Source of all values: a machine-learned model estimating the named method's output, not calculations or measurements. Some random noise has been added.

The relaxed work of separation (cost per unit area of detaching the film, with the impurity on the more favourable face) obtained with ML-estimated r²SCAN for an overlayer of Ni(001) on SrF2(111) (fluorite structure) with Cl at a dose of 1.3e15 cm^-2 at the buried interface (remark: not checked against measurements) is 0.1 J m⁻².
Turning to a complex of palladium in an interstitial position and a substitutional hydrogen dopant in diamond-cubic germanium, the ML-estimated HSE E_bind for neutral pair from neutral constituents (isolated defects minus complex) amounts to 2.0 eV.
Evaluating the work of adhesion (energy per area to part the interface into relaxed surfaces, leaving the impurity where the energy is lower) for the Al(111)-on-LaB6(111) (calcium hexaboride structure) interface carrying 2/3 ML of N (remark: this method has passed no lab check, and failed one on pairs that react) with ML-estimated r2SCAN+rVV10 gives 1.5 J m⁻².
Modelling the Si2V complex in diamond-cubic Ge (Fd-3m) (remark: all defects neutral) with ML-estimated HSE, one finds that the cumulative binding energy is -0.1 eV.
The ML-estimated r²SCAN value of the film-substrate work of separation (including relaxation, with the impurity remaining on the surface where it is more stable) for the Al(111)-on-B-terminated HfB2(0001) (aluminium diboride structure) interface carrying S at 3/4 monolayer coverage (remark: not checked against measurements) is 1.2 J m⁻².
According to ML-estimated r²SCAN, the minimum segregation energy (interface minus semiconductor interior, at the most favourable site) for an interstitial Pt atom at the a-Ta0.7La0.3O2.2/Si(001) interface (remark: an idealized interface; a learned potential made the glass) equals about -0.4 eV.
